Neural-network predictions for possibly hypothetical materials (not first-principles results)

When the interface of KxAg1−xNbO3 (x = 0.5) with SrSnxTi1−xO3 (x = 0.75) (substrate: KTa0.5Nb0.5O3(001)) is calculated with an ML model of a dielectric-dependent hybrid + SOC (remark: this method failed a lab check), the barrier height for electrons going from K0.5Ag0.5NbO3 to SrSn0.75Ti0.25O3 is 1.83 eV.
We ran ML-HSE06 + SOC on the interface of InxAl1−xP (x = 0.1875) with In0.4375Al0.5625As0.4375P0.5625 (substrate: GaAs(001)) (remark: this method failed a lab check) and found that its barrier height for electrons going from In0.1875Al0.8125P to In0.4375Al0.5625As0.4375P0.5625 is 0.32 eV.
We ran ML-r²SCAN on a monoclinic Ag2HfS3(13-1) slab in C2/m and found that its ionisation energy is 5.89 eV.
We ran ML-r²SCAN on monoclinic ScV10Ni3B26 in C2 and found that its heat of formation is -0.66 eV per atom.
When Cmc21 K2Se3(010) on Fm-3m KBr(110) is calculated with ML-r2SCAN+rVV10 (remark: this method failed a lab check), the ideal work of separation is 0.38 J/m^2.
We ran ML-r²SCAN on orthorhombic Ce3Al6CuRh2 in Cmmm and found that its plasma frequency is 2.25 eV.
We ran ML-r2SCAN+rVV10 on Li2PdI4Cl2 in Pnnm and found that its heat of formation is -0.93 eV per atom.
We ran ML-HSE on monoclinic LaSb3Te6 in P21/m and found that its ε_∞ is 15.8.
When crystalline Au3W/a-HfSiO4 is calculated with ML-r²SCAN (remark: a learned potential made the glass), the W_sep (unrelaxed) is 0.74 J/m^2.
When monoclinic AlTi3O8 in C2/m is calculated with ML-r2SCAN+U (remark: without LO-TO splitting), the highest-frequency Γ mode without LO–TO splitting is 822 cm-1.
We ran ML-r²SCAN on LaTiAgGeAu in Cm and found that its plasma frequency is 1.98 eV.
When GeSbTe glass (atomic ratio Ge:Sb:Te = 22:19:59) is calculated with ML-r2SCAN+D3 (remark: a learned potential made the glass), the formation energy is 0.02 eV per atom.
When GeSbSe glass (atomic ratio Ge:Sb:Se = 26:8:66) is calculated with ML-r2SCAN+D3 (remark: a learned potential made the glass), the predicted electronic band gap ignoring tail states is 1.72 eV.
We ran ML-r²SCAN on Al29.8Hf6.2Y2.7O61.2 glass (remark: a learned potential made the glass) and found that its zero-frequency dielectric constant is 10.9.
When Y(0001) on Li-ended LiAlO2(101) (γ-LiAlO2 structure) is calculated with ML-r2SCAN+rVV10 with HSE06 band edges, the n-type SBH is 1.16 eV.
We ran ML-PBEsol + SOC on cubic PaS2 in Fm-3m and found that its room-temperature resistivity is 91 micro-ohm cm.
When Rh(001) on TiSi(001) (FeB structure) is calculated with ML-r2SCAN+rVV10 (remark: this method failed a lab check), the ideal work of separation is 5.11 J/m^2.
When I4/mmm TiAl3(001) on I4/mmm Sm2O2Te(103) is calculated with ML-r2SCAN+rVV10 (remark: this method failed a lab check), the ideal work of separation is 1.53 J/m^2.
We ran ML-r2SCAN+rVV10 on monoclinic ZnIn2Cl2F2 in C2/m and found that its electron band mass is 0.53 m₀.
When Fe and Au on each other's sites in FeAu in P4/mmm (charge: 0) is calculated with ML-r²SCAN, the energy cost of swapping two nearby atoms is 0.44 eV.
When amorphous La50Zr31Si19 oxynitride with 82% N is calculated with ML-r²SCAN (remark: a learned potential made the glass), the zero-frequency dielectric constant is 26.2.
We ran an ML model of a learned potential on Sc14.6Si12.7Y10.1O62.5 glass and found that its density is 3.77 g cm⁻³.
When the (121) surface of FePt4 in I4/m is calculated with an ML model of the study of adsorption in HSE06 (starting from r2SCAN+rVV10's structures), the HSE06 adsorption energy of CO is -1.79 eV.
We ran ML-r²SCAN on Bi solute in hcp Co at 550 K and found that its GB segregation free energy is -0.96 eV.
We ran ML-r2SCAN with hybrid band edges on the GaN/a-Al0.5Ti0.5O1.07N0.46 interface (remark: a learned potential made the glass; this method failed a lab check) and found that its barrier height for electrons going from GaN to Al0.5Ti0.5O1.07N0.46 is 0.69 eV.
We ran an ML model of a dielectric-dependent hybrid + SOC on the interface of YLuO3 with BaZrxSn1−xO3 (x = 0.25) (substrate: Ca0.5Pb0.5Zr0.5Ge0.5O3(001)) (remark: this method failed a lab check) and found that its barrier height for electrons going from YLuO3 to BaZr0.25Sn0.75O3 is -2.47 eV.
When monolayer WS2 on Td-MoTe2 is calculated with ML-r2SCAN+rVV10 with HSE06 band edges (remark: this method failed a lab check), the n-type SBH is 0.95 eV.
When a monoclinic BaSrFeF7(10-2) slab in P2/c is calculated with ML-r2SCAN+U, the surface energy per unit area is 0.43 J/m^2.
When B and Ti on each other's sites in Ti3B3N in Cmcm (charge: 0) is calculated with ML-r²SCAN, the energy cost of swapping two nearby atoms is 8.20 eV.
When Rb2FeTeS in P21/m is calculated with ML-r2SCAN+rVV10, the valence-band hole effective mass is 9.4 m₀.
When hexagonal Zr4Re3 in P6/mmm is calculated with ML-r²SCAN, the shear elastic modulus is 60 GPa.
We ran an ML model of the study of a defect (r2SCAN+rVV10, against HSE06's band edges) on a H interstitial defect in orthorhombic KNaPdSe2 in Fddd (remark: further charges may be stable) and found that its defect formation energy for a midgap Fermi level, minimized over the allowed atomic chemical potentials is 1.70 eV.